Surrogate-model predictions

## Si, Sb$_{\mathrm{Si}}$–Ag$_{\mathrm{Si}}$ center
ML-predicted DFT-HSE06 results
pair binding energy (E$_F$ at the VBM, energy released on pairing): 0.16 eV

## 4H-SiC [P6$_3$mc], Ti$_{\mathrm{Si}}$–Cl$_{\mathrm{C}}$ center
surrogate DFT-HSE06 results
pair binding energy (E$_F$ at midgap, energy released on pairing): 1.2 eV

## wurtzite GaN [P63mc], Na on Ga's site next to a vacancy of N
estimated DFT-HSE06 results
pair binding energy (neutral defects, energy released on pairing): 4.78 eV

## baddeleyite (ZrO$_2$), Nb$_{\mathrm{Zr}}$–Nb$_{\mathrm{Zr}}$ center
ML-predicted DFT-HSE06 results
pair binding energy ((Nb$_{\mathrm{Zr}}$-Nb$_{\mathrm{Zr}}$)$^{0}$ from Nb$_{\mathrm{Zr}}^{0}$ + Nb$_{\mathrm{Zr}}^{0}$, energy released on pairing): 0.12 eV